Au3Rh3AlTi in No. 187 | ML-r2SCAN (remark: probably metallic, and in good metals electrons carry most of the heat) | κ_min: 0.777 W/(m·K)
Ir7Ni2Ca3 in No. 166 | ML-r2SCAN (remark: probably metallic, and in good metals electrons carry most of the heat) | κ_min: 0.784 W/(m·K)
Sn3AlRh2Ca2 in No. 8 | ML-r2SCAN (remark: probably metallic, and in good metals electrons carry most of the heat) | κ_min: 0.675 W/(m·K)
Au2CsFrCl4F4 in No. 9 | ML-r2SCAN+rVV10 | κ_min: 0.281 W/(m·K)
C10H16ClNO in No. 4 | ML-r2SCAN | κ_min: 1.03 W/(m·K)
N5Si in P1 | ML-r2SCAN | κ_min: 0.95 W/(m·K)
Pd2Fe4Mg7La7 in No. 115 | ML-r2SCAN (remark: probably metallic, and in good metals electrons carry most of the heat) | κ_min: 0.498 W/(m·K)
C17H15CuNO4 in No. 2 | ML-r2SCAN | κ_min: 0.98 W/(m·K)
Mg4TeSeO2 in No. 122 | ML-r2SCAN | κ_min: 0.817 W/(m·K)
ordered Sr3Mg1.5Zn0.5 in No. 11 | ML-r2SCAN (remark: probably metallic, and in good metals electrons carry most of the heat) | κ_min: 0.325 W/(m·K)
ZnScSi in No. 194 | ML-r2SCAN (remark: probably metallic, and in good metals electrons carry most of the heat) | κ_min: 1.20 W/(m·K)
TiPtMn6 in P4/mmm | ML-r2SCAN (remark: probably metallic, and in good metals electrons carry most of the heat) | κ_min: 0.94 W/(m·K)
Ca3CoSe4O12 in No. 88 | ML-r2SCAN+U | κ_min: 0.758 W/(m·K)
HfY18As2P4S14 in No. 115 | ML-r2SCAN (remark: probably metallic, and in good metals electrons carry most of the heat) | κ_min: 0.89 W/(m·K)
Ti3NiMgO8 in No. 166 | ML-r2SCAN+U | κ_min: 1.86 W/(m·K)
Rh4RuCe2B4 in No. 69 | ML-r2SCAN (remark: probably metallic, and in good metals electrons carry most of the heat) | κ_min: 1.23 W/(m·K)
AlBaGeH in No. 156 | ML-r2SCAN | κ_min: 0.778 W/(m·K)
NbPdSn in P4/mbm | ML-r2SCAN (remark: probably metallic, and in good metals electrons carry most of the heat) | κ_min: 0.727 W/(m·K)
Fe5N6 in No. 65 | ML-r2SCAN (remark: probably metallic, and in good metals electrons carry most of the heat) | κ_min: 1.82 W/(m·K)
Rh8AgAlY10 in No. 12 | ML-r2SCAN (remark: probably metallic, and in good metals electrons carry most of the heat) | κ_min: 0.639 W/(m·K)
HfTi3Sb2 in P-3m1 | ML-r2SCAN (remark: probably metallic, and in good metals electrons carry most of the heat) | κ_min: 0.726 W/(m·K)
U3AsS in P21/m | ML-r2SCAN (remark: probably metallic, and in good metals electrons carry most of the heat) | κ_min: 0.556 W/(m·K)
Se4Au in No. 221 | ML-r2SCAN (remark: probably metallic, and in good metals electrons carry most of the heat) | κ_min: 0.472 W/(m·K)
SnMnCuAs4 in No. 38 | ML-r2SCAN (remark: probably metallic, and in good metals electrons carry most of the heat) | κ_min: 0.627 W/(m·K)